Estimates for ideal, clean interfaces

1. PdAs2(111)/YCu5(0001): surrogate r2SCAN+rVV10 work of separation 2.7 J/m²
2. Na(100)/BaNb4O6(001): surrogate r2SCAN+rVV10 work of separation 1.35 J/m²
3. Be(0001)/ZrC(110) interface: surrogate r2SCAN+rVV10 (remark: this method has passed no lab check, and failed one on pairs that react) work of separation 3.93 J/m²
4. tetragonal YSi2(103)/HfC(100): surrogate r2SCAN+rVV10 work of separation 1.93 J/m²
5. bcc W(111)/Sr2NI(0001): surrogate r2SCAN+rVV10 (remark: this method failed a lab check: work of separation) work of separation 0.6 J/m²
6. I41/amd MoB(001) on I41/amd Mo2N(001): surrogate r2SCAN+rVV10 work of separation 4.53 J/m²
7. hexagonal La(0001)/Ni3B(010): surrogate r2SCAN+rVV10 work of separation 3.97 J/m²
8. Pt(100)/CuS2(100): surrogate r2SCAN+rVV10 work of separation 2.36 J/m²
9. Pm-3m TmAu(100) on R-3m NaHF2(01-12): surrogate r2SCAN+rVV10 (remark: this method failed a lab check: work of separation) work of separation 0.67 J/m²
10. Pmmn TaNi3(100) on Fd-3m LiGa(111): surrogate r2SCAN+rVV10 work of separation 2.18 J/m²
11. AuSn(10-11)/BiF3(010): surrogate r2SCAN+rVV10 (remark: this method failed a lab check: work of separation) work of separation 0.45 J/m²
12. Tb(0001)/TaB2(10-12): surrogate r2SCAN+rVV10 work of separation 4.26 J/m²
13. TiAl(101)/PbF2(111) interface: surrogate r2SCAN+rVV10 (remark: this method failed a lab check: a work of adhesion's change between two substrates) work of separation 1.32 J/m²
14. LaSe(100)/BiF3(100): surrogate r2SCAN+rVV10 (remark: this method failed a lab check: work of separation) work of separation 1.22 J/m²
15. Cs(110)/AlTi4N3(0001): surrogate r2SCAN+rVV10 work of separation 0.91 J/m²
16. TaO2(110)/Ta2Se3(10-1): surrogate r2SCAN+rVV10 work of separation 0.44 J/m²